Machine-learning estimates, not calculations

zinc-blende GaP [F-43m], Al on Ga's site next to interstitial O / ML-estimated HSE06 / binding energy (positive if they attract) (Al_Ga(0) + O_i(0) → Al_Ga–O_i(0)): 0.31 eV
rutile SnO2 [P42/mnm], Lu on Sn's site next to a vacancy of O / ML-predicted HSE06 / binding energy (positive if they attract) (Lu_Sn(0) + v_O(+2) → Lu_Sn–v_O(+2)): 0.6 eV
4H-silicon carbide [No. 186], Zn-Zn pair (ZnSi–ZnC) / ML-predicted HSE06 / binding energy (positive if they attract) (Zn_C(0) + Zn_Si(-2) → Zn_C–Zn_Si(-2)): 0.99 eV
CuAu-I ordered In₀.₅Ga₀.₅As [No. 115], Sn-Sn pair (SnIn–SnGa), ordered mixed crystal / ML-estimated HSE06 / binding energy (positive if they attract) (Sn_Ga(+1) + Sn_In(+1) → Sn_Ga–Sn_In(+2)): -0.26 eV
2H-tungsten disulfide [No. 194], O-La pair (OS–LaW) / ML-estimated HSE06 / binding energy (positive if they attract) (La_W(-1) + O_S(0) → La_W–O_S(-1)): 0.9 eV
ordered Hf₀.₅Zr₀.₅O₂ [No. 7], In-Al pair (InZr–AlZr), ordered mixed crystal / ML-predicted HSE06 / binding energy (positive if they attract) (between neutral defects): 1.26 eV
m-zirconia, C-Fe pair (Cᵢ–Fe_Zr) / ML-HSE06 / binding energy (positive if they attract) (Fe_Zr(-1) + C_i(0) → Fe_Zr–C_i(-1)): 1.38 eV
monoclinic HfO2 [P21/c], Se on O's site next to interstitial Cu / ML-estimated HSE06 / binding energy (positive if they attract) (Se_O(+2) + Cu_i(+2) → Se_O–Cu_i(+4)): -0.52 eV
BN [F-43m], interstitial Cl next to interstitial H / ML-estimated HSE06 / binding energy (positive if they attract) (Cl_i(0) + H_i(0) → Cl_i–H_i(0)): 2.65 eV
wurtzite ZnO [P63mc], F on O's site next to P on Zn's site / estimated HSE06 / binding energy (positive if they attract) (F_O(+1) + P_Zn(+3) → F_O–P_Zn(+4)): -1.46 eV
IGZO (InGaZnO₄) [No. 10], N-Te pair (Nᵢ–Te_O), ordered mixed crystal / ML-HSE06 / binding energy (positive if they attract) (Fermi level at mid-gap): 0.24 eV
α-alumina, La-Fe pair (LaAl–FeAl) / ML-HSE06 / binding energy (positive if they attract) (Fermi level at the valence band's top): -0.5 eV
anatase titanium dioxide [No. 141], vacancy-Ag pair (VO–AgTi) / ML-predicted HSE06 / binding energy (positive if they attract) (Ag_Ti(-3) + v_O(+2) → Ag_Ti–v_O(-1)): 1.15 eV
zinc-blende Si₀.₅Ge₀.₅, H-C pair (Hᵢ–C_Ge), ordered mixed crystal / ML-estimated HSE06 / binding energy (positive if they attract) (Fermi level at mid-gap): 0.98 eV
aluminum arsenide (AlAs), Si-Lu pair (SiAl–LuAl) / ML-estimated HSE06 / binding energy (positive if they attract) (Lu_Al(0) + Si_Al(+1) → Lu_Al–Si_Al(+1)): 0.08 eV
zinc selenide (ZnSe), H-Si pair (Hᵢ–Si_Zn) / ML-HSE06 / binding energy (positive if they attract) (Si_Zn(+2) + H_i(-1) → Si_Zn–H_i(+1)): 1.6 eV
gallium nitride (GaN), Hf-B pair (HfGa–BGa) / surrogate HSE06 / binding energy (positive if they attract) (between neutral defects): 0.16 eV
gallium arsenide (GaAs), Se-C pair (SeAs–CGa) / ML-HSE06 / binding energy (positive if they attract) (C_Ga(-1) + Se_As(+1) → C_Ga–Se_As(0)): 1.03 eV
Si2N2O [Cmc21], F on N's site next to Fe on Si's site / ML-predicted HSE06 / binding energy (positive if they attract) (F_N(+2) + Fe_Si(-1) → F_N–Fe_Si(+1)): 2.45 eV
hexagonal La2O3 [P-3m1], Al on La's site next to Li on La's site / estimated HSE06 / binding energy (positive if they attract) (between neutral defects): 0.52 eV
silicon (Si), Cr-N pair (Crᵢ–N_Si) / ML-estimated HSE06 / binding energy (positive if they attract) (N_Si(0) + Cr_i(+1) → N_Si–Cr_i(+1)): 1.19 eV
β-silicon nitride, vacancy-Ca pair (VSi–CaSi) / estimated HSE06 / binding energy (positive if they attract) (Ca_Si(0) + v_Si(0) → Ca_Si–v_Si(0)): 3.31 eV
alpha-quartz GeO2 [P3121], B on Ge's site next to interstitial Li / surrogate HSE06 / binding energy (positive if they attract) (Fermi level at mid-gap): 1.29 eV
ZrSiO4 [I41/amd], B on Zr's site next to Hf on Si's site / ML-HSE06 / binding energy (positive if they attract) (between neutral defects): 0.94 eV
wurtzite beryllium oxide [No. 186], Se-Se pair (SeO–SeO) / ML-HSE06 / binding energy (positive if they attract) (Se_O(+1) + Se_O(+2) → Se_O–Se_O(+3)): 0.06 eV
cuprous oxide (Cu₂O) [No. 224], N-S pair (Nᵢ–S_O) / ML-predicted HSE06 / binding energy (positive if they attract) (S_O(0) + N_i(+2) → S_O–N_i(+2)): 0.43 eV
zircon-type hafnium silicate, F-As pair (Fᵢ–As_Hf) / estimated HSE06 / binding energy (positive if they attract) (As_Hf(+1) + F_i(+1) → As_Hf–F_i(+2)): -0.01 eV
calcium fluoride (CaF₂) [No. 225], Zr-Mg pair (ZrCa–MgCa) / estimated HSE06 / binding energy (positive if they attract) (Fermi level at the conduction band's bottom): 0.16 eV
cubic scandium oxide, vacancy-Ge pair (VO–GeSc) / estimated HSE06 / binding energy (positive if they attract) (Ge_Sc(+1) + v_O(0) → Ge_Sc–v_O(+1)): 1.67 eV
ceria (CeO2) [Fm-3m], C on O's site next to Lu on Ce's site / ML-estimated HSE06 / binding energy (positive if they attract) (C_O(+4) + Lu_Ce(-1) → C_O–Lu_Ce(+3)): 1.23 eV
diamond-cubic Ge [Fd-3m], interstitial Cr next to interstitial Mn / surrogate HSE06 / binding energy (positive if they attract) (Fermi level at the valence band's top): 0.17 eV
alpha-quartz SiO2 [P3221], interstitial Cu next to interstitial O / surrogate HSE06 / binding energy (positive if they attract) (Cu_i(-1) + O_i(-2) → Cu_i–O_i(-3)): -0.59 eV